{"compound": "amorphous hafnium silicon niobium oxide (Si/(Hf+Si+Nb) = 0.14, Nb/(Hf+Si+Nb) = 0.03)", "method": "ML-r²SCAN+rVV10", "remark": "a learned potential made the glass", "formation energy E_f [eV per atom]": -3.58}
{"compound": "amorphous B65H19C16 at 2.187 g/cm³", "method": "ML-r²SCAN+rVV10", "remark": "a learned potential made the glass", "formation energy E_f [eV per atom]": 0.20}
{"compound": "amorphous B75Mg25 oxide", "method": "ML-r²SCAN+rVV10", "remark": "a learned potential made the glass", "formation energy E_f [eV per atom]": -2.64}
{"compound": "(La2O3)0.348(TiO2)0.311(Ta2O5)0.133(WO3)0.207 glass", "method": "ML-r²SCAN+rVV10", "remark": "a learned potential made the glass", "formation energy E_f [eV per atom]": -3.36}
{"compound": "Ga2O3–ZnO–In2O3 glass (44.4 mol% Ga2O3, 38.7 mol% ZnO, 16.9 mol% In2O3)", "method": "ML-r²SCAN+rVV10", "remark": "a learned potential made the glass", "formation energy E_f [eV per atom]": -1.86}
{"compound": "amorphous Si43Al35B22 oxide", "method": "ML-r²SCAN+rVV10", "remark": "a learned potential made the glass", "formation energy E_f [eV per atom]": -2.92}
{"compound": "(ZnO)0.69(HfO2)0.31 glass", "method": "ML-r²SCAN+rVV10", "remark": "a learned potential made the glass", "formation energy E_f [eV per atom]": -2.38}
{"compound": "amorphous Mo70Si30 at 2.719 g/cm³", "method": "ML-r²SCAN+rVV10", "remark": "a learned potential made the glass", "formation energy E_f [eV per atom]": 0.13}
{"compound": "Hf5Si48B9P38 glass (at.%)", "method": "ML-DFT (r2SCAN)", "remark": "a learned potential made the glass", "formation energy E_f [eV per atom]": -0.03}
{"compound": "amorphous Ta67Cu24Y9 oxide", "method": "ML-r²SCAN+rVV10", "remark": "a learned potential made the glass", "formation energy E_f [eV per atom]": -2.85}
{"compound": "In32Ge59P9 glass (at.%)", "method": "ML-r²SCAN+rVV10", "remark": "a learned potential made the glass", "formation energy E_f [eV per atom]": 0.04}
{"compound": "Ge29P13Se22S36 glass (at.%)", "method": "ML-r²SCAN+rVV10", "remark": "a learned potential made the glass", "formation energy E_f [eV per atom]": -0.18}
{"compound": "(SiO2)0.864(Al2O3)0.085(P2O5)0.051 glass", "method": "ML-r²SCAN+rVV10", "remark": "a learned potential made the glass", "formation energy E_f [eV per atom]": -2.93}
{"compound": "Al38Te62 glass (at.%)", "method": "ML-r²SCAN+rVV10", "remark": "a learned potential made the glass", "formation energy E_f [eV per atom]": -0.36}
{"compound": "In21Sb34Te22S23 glass (at.%)", "method": "ML-r²SCAN+rVV10", "remark": "a learned potential made the glass", "formation energy E_f [eV per atom]": -0.19}
{"compound": "C56H29B15 glass (density 1.926 g/cm³)", "method": "ML-r²SCAN+rVV10", "remark": "a learned potential made the glass", "formation energy E_f [eV per atom]": 0.24}
{"compound": "(SiO2)0.925(B2O3)0.075 glass", "method": "ML-r²SCAN+rVV10", "remark": "a learned potential made the glass", "formation energy E_f [eV per atom]": -2.92}
{"compound": "Al12Si45N43 glass (at.%, density 2.861 g/cm³)", "method": "ML-r²SCAN+rVV10", "remark": "a learned potential made the glass", "formation energy E_f [eV per atom]": -0.87}
{"compound": "In14Ge18Te20Se48 glass (at.%)", "method": "ML-r²SCAN+rVV10", "remark": "a learned potential made the glass", "formation energy E_f [eV per atom]": -0.24}
{"compound": "amorphous W73Y20Sr7 oxide", "method": "ML-r²SCAN+rVV10", "remark": "a learned potential made the glass", "formation energy E_f [eV per atom]": -2.59}
{"compound": "non-crystalline Zr63Cr37 (at.%)", "method": "ML-DFT (r2SCAN)", "remark": "a learned potential made the glass", "formation energy E_f [eV per atom]": 0.22}
{"compound": "amorphous Sb48Se39S13", "method": "ML-r²SCAN+rVV10", "remark": "a learned potential made the glass", "formation energy E_f [eV per atom]": -0.13}
{"compound": "amorphous Al50Si25Y25 oxide", "method": "ML-r²SCAN+rVV10", "remark": "a learned potential made the glass", "formation energy E_f [eV per atom]": -3.32}
{"compound": "(B2O3)0.562(SiO2)0.438 glass", "method": "ML-r²SCAN+rVV10", "remark": "a learned potential made the glass", "formation energy E_f [eV per atom]": -2.66}